Neural-network predictions for materials that may not exist

ML-r2SCAN+rVV10 and r2SCAN predicts that BeZn3Al4Sb4Te4 (space group R3m) has a polaron binding energy for holes of 9.4 meV.